ML-r²SCAN+rVV10 predicts that ordered Hg0.5Cd0.5S in R-3m (at 300 K) has an isotopically pure lattice thermal conductivity of 3.03 W/(m K).

ML-r²SCAN+rVV10 gives SrFI in P4/nmm (at 300 K) an isotopically pure lattice thermal conductivity of 2.51 W/(m K).

ML-r²SCAN+U gives CdMnSnO4 in P4122 (at 300 K) an isotopically pure lattice thermal conductivity of 7.0 W/(m K).

ML-r2SCAN meta-GGA gives Ca6HgB2O10 in Pnnm (at 300 K) an isotopically pure lattice thermal conductivity of 2.91 W/(m K).

ML-r2SCAN meta-GGA predicts that TiP4O12 in C2/c (at 300 K) has an isotopically pure lattice thermal conductivity of 2.39 W/(m K).

ML-r2SCAN meta-GGA gives ordered Cs0.8Rb0.2I in Pmm2 an isotopically pure average lattice thermal conductivity at 300 K (r2SCAN, BTE) of 0.42 W/(m K).

ML-r2SCAN meta-GGA predicts that Cu9Ra3SnSb3S13 in R3c has an isotopically pure average lattice thermal conductivity at 300 K (r2SCAN, BTE) of 0.48 W/(m K).

ML-r²SCAN+rVV10 predicts that Mg7Sn2O10 in P-3c1 (at 300 K) has an isotopically pure lattice thermal conductivity of 7.0 W/(m K).

ML-r2SCAN meta-GGA gives Zr(AsO4)F in C2/m (at 300 K) an isotopically pure lattice thermal conductivity of 4.7 W/(m K).

ML-r2SCAN meta-GGA gives Rb2Ti(IO3)6 in R-3 (at 300 K) an isotopically pure lattice thermal conductivity of 1.19 W/(m K).

ML-r2SCAN meta-GGA gives Rb2H2P2O6·2H2O in P21/c (temperature: 300) an isotopically pure average lattice thermal conductivity at 300 K (r2SCAN, BTE) of 0.86 W/(m K).

ML-r²SCAN+U gives FeTi2VO6 in I-4m2 (at 300 K) an isotopically pure lattice thermal conductivity of 8.8 W/(m K).

ML-r2SCAN meta-GGA gives SrMnO2 in P21/c (at 300 K) an isotopically pure lattice thermal conductivity of 3.03 W/(m K).

ML-r2SCAN meta-GGA gives Li2MnSnSb2 in Pc an isotopically pure average lattice thermal conductivity at 300 K (r2SCAN, BTE) of 1.98 W/(m K).

ML-r2SCAN meta-GGA predicts that NaLuMgMoO6 in P21 has an isotopically pure average lattice thermal conductivity at 300 K (r2SCAN, BTE) of 3.6 W/(m K).

ML-r2SCAN meta-GGA gives ThH2Po in Pmmn (temperature: 300) an isotopically pure average lattice thermal conductivity at 300 K (r2SCAN, BTE) of 7.1 W/(m K).